Calculated results with some random noise added

beta-trisilicon tetranitride (P6$_3$/m, hexagonal), Ge$_\text{Si}$–C$_\text{Si}$ pair / approximate HSE / binding energy (positive if they attract) (C_Si(-2) + Ge_Si(0) → C_Si–Ge_Si(-2)) 0.58 eV
polar orthorhombic hafnium dioxide (Pca2$_1$, orthorhombic), Ti$_\text{Hf}$–Sc$_\text{Hf}$ pair / approximate HSE (remark: the host may rearrange around Sc_Hf–Ti_Hf(+1)) / transition level above valence band (+1/0) 0.43 eV
wurtzite AlN (P63mc), B on Al's site next to Zr on Al's site / approximate HSE (remark: some electrons of B_Al–Zr_Al(-2) may be the host's own) / binding energy (positive if they attract) (B_Al(0) + Zr_Al(-1) + e⁻ → B_Al–Zr_Al(-2)) 0.31 eV
tetragonal rutile tin(IV) oxide, V$_\text{O}$–Ta$_\text{Sn}$ pair / approximate HSE / binding energy (positive if they attract) (between neutral defects) -0.2 eV
4H-carborundum, V$_\text{Si}$–N$_\text{C}$ pair / approximate HSE (remark: N_C–v_Si can rearrange into a lower defect; v_Si can rearrange into a lower defect) / binding energy (positive if they attract) (N_C(+1) + v_Si(-2) → N_C–v_Si(-1)) 3.1 eV
2H-molybdenum(IV) sulfide, H$_\text{i}$–Se$_\text{S}$ pair / approximate HSE / binding energy (positive if they attract) (Se_S(0) + H_i(0) → Se_S–H_i(0)) -0.03 eV
cubic diamond (carbon), C$_\text{i}$–As$_\text{C}$ pair / approximate HSE / binding energy (positive if they attract) (As_C(+1) + C_i(0) → As_C–C_i(+1)) 1.6 eV
β-gallia (C2/m, monoclinic), Ca$_\text{Ga}$–C$_\text{O}$ pair / approximate HSE / transition level above valence band (0/-2) 3.36 eV
zinc-blende ZnS (F$\bar{4}$3m, cubic), V$_\text{Zn}$ / approximate HSE / transition level above valence band (0/-2) 1.07 eV
m-zirconium oxide, Hf$_\text{Zr}$–Ga$_\text{Zr}$ pair / approximate HSE / transition level above valence band (0/-1) 0.25 eV
HfSiO4 (I41/amd), B on Si's site next to Si on Hf's site / approximate HSE / binding energy (positive if they attract) (Fermi level at the conduction band's bottom) -0.65 eV
wurtzite GaN (P63mc), Si on Ga's site next to interstitial N / approximate HSE / binding energy (positive if they attract) (Fermi level at mid-gap) 0.01 eV
germanium, Sn$_\text{Ge}$–As$_\text{Ge}$ pair / approximate HSE / binding energy (positive if they attract) (between neutral defects) -0.33 eV
orthorhombic nickel monosilicide (Pnma, orthorhombic), vacancy-assisted diffusion of substitutional Ru on Ni sites, orthorhombic / approximate r²SCAN / migration barrier (along [1 0 0]) 2.61 eV
alpha-aluminium oxide (R$\bar{3}$c, rhombohedral), Hf$_\text{Al}$–C$_\text{Al}$ pair / approximate HSE (remark: C_Al–Hf_Al(-2) has rearranged away from the named sites; C_Al–Hf_Al(-3) has rearranged away from the named sites; the host may rearrange around C_Al–Hf_Al(-3)) / transition level above valence band (-2/-3) 6.26 eV
cubic ordered Si$_{0.5}$Ge$_{0.5}$ (F$\bar{4}$3m, cubic), vanadium hopping between interstitial positions, ordered zinc-blende, q = 0, unpaired electrons: 1 / approximate HSE (remark: If the spin changes on the way, to 5 unpaired electrons, the barrier in r2SCAN could be as low as 0.89 eV; If the spin changes on the way, to 5 unpaired electrons, the barrier in HSE06 could be as low as 0.68 eV; If the spin changes on the way, to 3 unpaired electrons, the barrier in r2SCAN could be as low as 1.07 eV; If the spin changes on the way, to 3 unpaired electrons, the barrier in HSE06 could be as low as 0.86 eV) / migration barrier (in all three dimensions) 1.36 eV
argutite (germanium oxide), V$_\text{Ge}$–Si$_\text{Ge}$ pair / approximate HSE (remark: Si_Ge–v_Ge can rearrange into a lower defect; v_Ge can rearrange into a lower defect) / binding energy (positive if they attract) (Si_Ge(0) + v_Ge(-3) → Si_Ge–v_Ge(-3)) 0.11 eV
metallic rhodium, vacancy-assisted diffusion of substitutional Cu on Rh sites / approximate r²SCAN / migration barrier (in all three dimensions) 1.38 eV
InGaZnO4 (P2/m), W on In's site next to a vacancy of Zn, an ordered alloy / approximate HSE (remark: W_In(+3) may not be converged) / binding energy (positive if they attract) (W_In(+3) + v_Zn(-2) → W_In–v_Zn(+1)) 2.3 eV
zinc monoselenide, H hopping between interstitial positions, q = +1 / approximate r²SCAN / migration barrier (in all three dimensions) 0.77 eV
hexagonal boron nitride (P6$_3$/mmc, hexagonal), Li hopping between interstitial positions, hexagonal, q = +1 / approximate r²SCAN / migration barrier (within the (0 0 1) plane) 0.19 eV
diamond cubic Si (Fd-3m), Zn on Si's site next to interstitial Cr / approximate HSE / binding energy (positive if they attract) (Zn_Si(-2) + Cr_i(+1) → Zn_Si–Cr_i(-1)) 1.23 eV
zinc telluride, vacancy-assisted diffusion of substitutional Sn on Zn sites, q = 0 / approximate r²SCAN / migration barrier (in all three dimensions) 1.24 eV
cubic indium sesquioxide, Mg$_\text{In}$–F$_\text{O}$ pair / approximate HSE / binding energy (positive if they attract) (F_O(+1) + Mg_In(-1) → F_O–Mg_In(0)) 1.08 eV
gallium monoarsenide, Se$_\text{As}$–Ga$_\text{As}$ pair / approximate HSE / binding energy (positive if they attract) (Ga_As(0) + Se_As(+1) → Ga_As–Se_As(+1)) -0.12 eV
monoclinic ordered Hf$_{0.5}$Zr$_{0.5}$O$_2$ (Pc, monoclinic), N$_\text{O}$, ordered alloy / approximate HSE (remark: the host may rearrange around N_O(+7); N_O(+7) may not be converged; the host may rearrange around N_O(+5); N_O(+5) may not be converged) / transition level above valence band (+7/+5) 0.54 eV
MgO (Fm-3m), N on O's site next to N on O's site / approximate HSE / transition level above valence band (+3/+2) 1.57 eV
hexagonal lanthanum(III) oxide, O$_\text{i}$–Zr$_\text{La}$ pair / approximate HSE (remark: the host may rearrange around Zr_La–O_i(-3)) / binding energy (positive if they attract) (Zr_La(-1) + O_i(-2) → Zr_La–O_i(-3)) 0.35 eV
2H-tungsten(IV) selenide, H$_\text{i}$–P$_\text{Se}$ pair / approximate HSE / binding energy (positive if they attract) (Fermi level at the valence band's top) 1.36 eV
zinc monoxide, vacancy-assisted diffusion of substitutional Si on Zn sites, q = 0 / approximate HSE / migration barrier (within the (0 0 1) plane) 2.82 eV
tetragonal titanium(IV) oxide (I4$_1$/amd, tetragonal), vacancy-assisted diffusion of substitutional Al on Ti sites, anatase, q = -5 / approximate r²SCAN (remark: The guest and the vacancy have formal charges of one sign, so they may repel, and be kept together only by the definition) / migration barrier (within the (1 0 -1) plane) 2.26 eV
Sc2O3 (Ia-3), Pd migration by the interstitial mechanism, bixbyite, charge +2, unpaired electrons: 2 / approximate r²SCAN (remark: If the spin changes on the way, to 0 unpaired electrons, the barrier in r2SCAN could be as low as 1.37 eV; If the spin changes on the way, to 0 unpaired electrons, the barrier in HSE06 could be as low as 1.28 eV) / migration barrier (in all three dimensions) 2.07 eV